Estimated by a model fitted to DFT

A-type La₂O₃, Sr_La-Beᵢ complex by ML-HSE06 -> pair binding energy for Sr_La¹⁻ + Beᵢ²⁺ → (Sr_La–Beᵢ)¹⁺ (energy released on pairing) 0.48 eV
zinc-blende ZnSe (F-43m), Lu on Zn's site next to interstitial Cu by ML-estimated HSE06 -> pair binding energy for Lu_Zn¹⁺ + Cuᵢ¹⁻ → (Lu_Zn–Cuᵢ)⁰ (energy released on pairing) 0.73 eV
cubic Y₂O₃, In_Y-Zn_Y complex by ML-estimated HSE06 -> pair binding energy for In_Y²⁻ + Zn_Y¹⁻ → (In_Y–Zn_Y)³⁻ (energy released on pairing) 0.07 eV
rutile GeO₂ (P4₂/mnm, tetragonal), Be_Ge-C_Ge complex by ML-estimated HSE06 -> pair binding energy for neutral pair from neutral constituents (energy released on pairing) 1.01 eV
cubic diamond (C), V_C-Naᵢ complex by ML-estimated HSE06 -> pair binding energy for V_C²⁻ + Naᵢ¹⁺ + e⁻ → (V_C–Naᵢ)²⁻ (energy released on pairing) 6.68 eV
h-BN (P6₃/mmc, hexagonal), Cl_N-Si_B complex by ML-estimated HSE06 -> pair binding energy for Cl_N¹⁺ + Si_B⁰ → (Cl_N–Si_B)¹⁺ (energy released on pairing) 3.11 eV
MgO, B_Mg-Crᵢ complex by surrogate HSE06 -> pair binding energy for B_Mg¹⁻ + Crᵢ⁰ → (B_Mg–Crᵢ)¹⁻ (energy released on pairing) 2.87 eV
ZnTe, Mg_Zn-Zr_Zn complex by surrogate HSE06 -> pair binding energy for Mg_Zn⁰ + Zr_Zn⁰ → (Mg_Zn–Zr_Zn)⁰ (energy released on pairing) 0.11 eV
monoclinic ZrO₂, As_Zr-Sc_Zr complex by surrogate HSE06 -> pair binding energy for As_Zr³⁻ + Sc_Zr¹⁻ → (As_Zr–Sc_Zr)⁴⁻ (energy released on pairing) -0.35 eV
beta-Ga₂O₃, Ca_Ga-Na_Ga complex by ML-predicted HSE06 -> pair binding energy for Ca_Ga⁰ + Na_Ga⁰ → (Ca_Ga–Na_Ga)⁰ (energy released on pairing) 1.07 eV
InP, Fᵢ-Naᵢ complex by ML-HSE06 -> pair binding energy for Fᵢ¹⁺ + Naᵢ¹⁺ → (Fᵢ–Naᵢ)²⁺ (energy released on pairing) -0.06 eV
anatase TiO₂ (I4₁/amd, tetragonal), Sb_Ti-Hᵢ complex by ML-estimated HSE06 -> pair binding energy for n-type limit, EF = Ec (energy released on pairing) -0.1 eV
cuprite (Cu₂O), N_O-Sn_Cu complex by ML-predicted HSE06 -> pair binding energy for neutral pair from neutral constituents (energy released on pairing) 2 eV
HfSiO₄ (I4₁/amd, tetragonal), B_Si-Mn_Si complex by estimated HSE06 -> pair binding energy for B_Si⁰ + Mn_Si¹⁺ → (B_Si–Mn_Si)¹⁺ (energy released on pairing) 0.65 eV
4H-SiC, C_Si-Sn_C complex by surrogate HSE06 -> pair binding energy for C_Si⁰ + Sn_C⁰ → (C_Si–Sn_C)⁰ (energy released on pairing) 1.87 eV
cubic In₂O₃, Sc_In-Nᵢ complex by ML-predicted HSE06 -> pair binding energy for Sc_In⁰ + Nᵢ¹⁻ → (Sc_In–Nᵢ)¹⁻ (energy released on pairing) 0.41 eV